# Values estimated by a neural network for real and hypothetical materials (not first-principles results)

Task: estimate the ML-r²SCAN result for Pt4TiSe8 (F-43m).
Answer: plasma frequency 1.3 eV

Q: What does ML-r2SCAN+rVV10 give for amorphous Ge13Si13Te62S12 (remark: a learned potential made the glass)?
A: The density (d) is 4.7 g/cm³.

Task: estimate the ML-r²SCAN result for BaNi2P4(110) surface (I4/mmm).
Answer: work function 2.8 eV

Q: What does ML-LDA give for the (111) surface of Ba5Al8Ir3 (Pmm2)?
A: The work function is 3.0 eV.

Q: What does ML-DD-r2SCANH with spin-orbit coupling give for Au2SbN3 (C2/m)?
A: The estimated energy gap is 0.7 eV.

Task: estimate the ML model of the study of adsorption in HSE06+D4 (starting from r2SCAN+rVV10's structures) result for FeIn2Se3S(001) surface (P-1).
Answer: CO adsorption energy (HSE06+D4) -0.3 eV

Task: estimate the ML-r²SCAN result for CaMn2F6 (Immm) (temp. 300 K).
Answer: monoisotopic lattice thermal conductivity 4 W m-1 K-1

Task: estimate the ML-r²SCAN result for Pt3Fe on amorphous HfO2 with 2 O/nm² between them (remark: a learned potential made the glass).
Answer: work per unit area to separate the interface without relaxation 2.2 J/m²

Task: estimate the ML-r2SCAN+rVV10 result for K2Cu(C2O4)2·4H2O (P21/c).
Answer: bulk modulus 27 GPa

Q: What does ML-r²SCAN give for CdB4N4 (P-6m2)?
A: The electron-phonon resistivity at 300 K is 12 micro-ohm cm.

Task: estimate the ML-r2SCAN+rVV10 result for Ba6Bi3As (P21/c).
Answer: me* 0.19 m_e

Task: estimate the ML-r²SCAN result for CuSc3O5(110) surface (P-1).
Answer: specific surface energy 1.0 J/m²

Q: What does ML-r²SCAN give for F solute in Al at 850 K?
A: The GB segregation free energy is -0.7 eV.

Q: What does ML-r²SCAN give for Sc2CoNiAl4 (Amm2)?
A: The bulk modulus is 111 GPa.

Q: What does ML-r²SCAN give for La3Ge8As6P2 (P4/mmm)?
A: The shear modulus is 37 GPa.

Task: estimate the ML model of the study of a defect (r2SCAN+rVV10, against HSE06's band edges) result for a tellurium-site vacancy (VTe) in Bi2MgTe4 (R-3m) (remark: further charges may be stable).
Answer: defect formation energy (DFE) with EF at the center of the band gap, under defect-favoring growth conditions 1.3 eV

Task: estimate the ML-r²SCAN result for Y2Zn2WO8(10-12) surface (P321) (from the bulk band edges).
Answer: IP 6.9 eV

Q: What does ML-r²SCAN give for amorphous Ge56As17Ba14S13 (remark: a learned potential made the glass)?
A: The static k value is 22.

Task: estimate the ML-r2SCAN with HSE06 band edges result for an interstitial hydrogen atom (H(i)) in CaBi6V4O20 (P-1) (at the chemical potential limit most favorable to the defect) (remark: further charges may be stable).
Answer: defect formation energy with EF halfway between the VBM and CBM 0.1 eV

Task: estimate the ML-r2SCAN+U result for Ba3VSe2O9 (Pn-3).
Answer: bulk modulus 75 GPa

Task: estimate the ML-r2SCAN+U+rVV10 result for KGeCaBr6 (P312).
Answer: mh 12 m_e

Task: estimate the ML-r²SCAN result for SrTiO3 (strontium titanium oxide) (Pmn21) (remark: without LO-TO splitting).
Answer: highest phonon wavenumber at q = 0 (without LO–TO splitting) 785 cm-1

Q: What does ML-r2SCAN with hybrid band edges give for amorphous La0.6Dy0.4O1.5/4H-SiC (remark: a learned potential made the glass; this method failed a lab check; 4f levels left out)?
A: The CBO (insulator relative to the semiconductor) is -0.1 eV.

Task: estimate the ML-LDA result for ErHg2Cd (Fm-3m).
Answer: shear modulus 26 GPa